Learned estimates of DFT results for possibly hypothetical materials (not simulated directly).

With ML-r²SCAN+rVV10, we obtain for a neutral O vacancy in monoclinic Fe2Sr4O7 [P2_1/c] (O-rich conditions) a formation energy E_f of 4.5 eV.
Calculations on a neutral C vacancy in monoclinic V2Zr2C3 [C2/m] (C-rich conditions) with ML-r2SCAN yield a formation energy E_f of 2.3 eV.
Calculations on a neutral Rh vacancy in tetragonal SnRh2Sc2 [P4/mbm] (Rh-rich conditions) with ML-r2SCAN yield a formation energy E_f of 1.3 eV.
With ML-r²SCAN+rVV10, we obtain for a neutral I vacancy in triclinic AuPI [P-1] (I-rich conditions) a formation energy E_f of 1.6 eV.
Calculations on a neutral Sn vacancy in orthorhombic SnZnAg14 [Amm2] (Sn-rich conditions) with ML-r2SCAN yield a formation energy E_f of 0.9 eV.
Calculations on a neutral N vacancy in orthorhombic OsCa3N3 [Cmcm] (N-rich conditions) with ML-r2SCAN yield a formation energy E_f of 2.4 eV.
Calculations on a neutral N vacancy in triclinic C12H8CdN8S2 [P-1] (N-rich conditions) with ML-r²SCAN+rVV10 yield a formation energy E_f of 2.1 eV.
With ML-r2SCAN, we obtain for a neutral Ag vacancy in orthorhombic SiAg2HgPb2S5 [Ama2] (Ag-rich conditions) a formation energy E_f of 0.7 eV.
With ML-r²SCAN+rVV10, we obtain for a neutral S vacancy in tetragonal SeS3 [P-42_1m] (S-rich conditions) a formation energy E_f of 0.6 eV.
With ML-r2SCAN, we obtain for a neutral Ge vacancy in orthorhombic CuNb4CeGe5 [Cmcm] (Ge-rich conditions) a formation energy E_f of 2.2 eV.
Calculations on a neutral S vacancy in orthorhombic Er2EuS4 [Pnma] (S-rich conditions) with ML-r2SCAN yield a formation energy E_f of 4.8 eV.
With ML-r²SCAN+U, we obtain for a neutral Ca vacancy in CaTi2O4 [Cmcm] (Ca-rich) a formation energy E_f of 3.5 eV.